Estimates, from a fitted model

Columns: ML-estimated ionization potential [eV]; ML-estimated Young's modulus [GPa]; ML-estimated Debye temperature [K]
Ba6Ni25O27: 4.1, 140, 370
CNNiS: 6.5, 61, 300
PbS2: 5.1, 63, 210
CCuIrS: 5.7, 111, 240
ZnBr1.8O0.2: 8.0, 23.0, 150
PbBr4: 7.6, 12.8, 100
Ag3B2C6N6Na: 7.0, 20.9, 200
ordered InTe0.25Se0.75: 5.5, 36.1, 170
Ca2Cl2NiO2: 6.3, 84, 340
CCuOSe: 5.9, 29.2, 200
ClS2: 6.7, 13.4, 170
As4Si3: 5.3, 80, 320
HgRb2S8Sb4: 5.3, 28.8, 170
Sb2Se5 (antimony(V) selenide): 5.3, 28.8, 170
AlAs3Ho2: 4.8, 107, 290
CH5N2AlCl3: 7.3, 15.8, 250
Si0.97Ge0.03: 5.3, 148, 600
I9In2Rb3: 6.4, 13.7, 100
MnTe0.85Se0.15: 5.6, 47.0, 190
Na3Ag3As2: 3.9, 37.2, 200
Nb0.92Ta0.08O2: 4.9, 238, 570
Br5Hg2Tl: 7.2, 18.5, 100
GaS0.98Se0.02: 6.4, 53, 250
HfK2Pr2Se4Te2: 4.5, 45.4, 180